Surrogate-model predictions

The V_N-C_i pair in wurtzite GaN (P63mc) was studied in ML-estimated HSE06 (remark: shallow levels aren't counted), where its E(+1/0) − E_VBM equals 2.32 eV.